A fitted model's guesses for possibly hypothetical materials (not calculations):

According to ML-r2SCAN+rVV10, the (100) facet of tetragonal ErFeB (space group P4/nmm) has an electron work function of 3.48 eV.
According to ML-r2SCAN, the (010) facet of orthorhombic TaCrCo (space group Imma) has an electron work function of 4.31 eV.
At the ML-r2SCAN level, the (310) facet of A15 Ta3Sn shows an electron work function of 4.14 eV.
According to ML-r2SCAN, the (221) facet of orthorhombic Mn3Ru (space group Cmcm) has an electron work function of 4.50 eV.